Estimates, from a fitted model

Table. ML-estimated band-gap energy [eV].
C<sub>6</sub>H<sub>4</sub>O<sub>2</sub>NSeCl<sub>3</sub> 2.92
Ag1 Cl1 Se3 Tb2 1.97
Au2 Cu1 S4 Sn1 0.84
Cu1.85Zn0.66Cd0.44SnS3.075Se1.025 1.37
Ca1 O4 P1 Tl1 4.53
Cs<sub>2</sub>AgBi<sub>0.6</sub>Sb<sub>0.4</sub>Br<sub>6</sub> 2.15
B2 Fe4 Mg1 O10 (P2<sub>1</sub>/c, No. 14) 2.09
Mo3WS8 1.98
FeLiSe2 0.64
Li5H4O5I13N 1.87
Ni<sub>0.2</sub>Pb<sub>0.8</sub>Te 0.17
Li2 Nb1 O6 Rb1 3.83
Cl3 Gd3 W1 0.58
Hf1 K1 Nd1 O4 5.26
AgBiP2Se5.4Te0.6 1.24
Ga<sub>1.6</sub>Cu<sub>0.4</sub>Se<sub>2.1</sub> 1.73
O14 S1 Sc2 Te4 4.33
Br1 Eu1 Ga2 O4 2.75
Ga3HgKS6 2.94
Mo<sub>0.4</sub>W<sub>0.6</sub>Se<sub>2</sub> 1.57
K<sub>1.99</sub>Rb<sub>0.01</sub>CrO<sub>4</sub> 2.82
Na1 Se2 Tb1 2.96
Se<sub>0.97</sub>S<sub>0.03</sub> 1.92
Mg1 Pd1 S1 (Cc, No. 9) 1.34
Ge2 Rb2 S8 Zn3 3.30
AlSiAgSe4 2.90
Tm<sub>0.02</sub>Ca<sub>0.98</sub>C<sub>2</sub> 2.88
Ag3 Au6 I1 O10 1.52
Sc1 Se3 Sr1 1.19
Ba0.1Sr0.9In2O4 3.67
Rb2SnI0.7Br5.3 2.19
As2 Mn1 O4 3.18